ML-r2SCAN+rVV10 gives Ra2S (space group P4/nmm) a colour CIELAB (L*) of 54.5.

ML-r2SCAN+rVV10 predicts that the praseodymium indium tin arsenide Pr13In4SnAs11 (space group No. 187) has a colour CIELAB (L*) of 68.3.

ML-r²SCAN predicts that RhAlPt2 (space group P4/nmm) has a colour CIELAB (L*) of 83.5.

ML-r²SCAN gives Mn5PdPt4 intermetallic (space group No. 83) a colour CIELAB (L*) of 83.4.

ML-r²SCAN predicts that Mn15AlMo12Au2 intermetallic (space group No. 139) has a colour CIELAB (L*) of 81.0.

ML-r2SCAN+rVV10 gives the bismuth yttrium oxide BiY2O2 (space group No. 63) a colour CIELAB (L*) of 57.4.

ML-r²SCAN gives the scandium palladium germanide Sc5Pd4Ge (space group No. 111) a colour CIELAB (L*) of 72.2.

ML-r²SCAN predicts that C2Os5SbZr2 (space group No. 10) has a colour CIELAB (L*) of 76.3.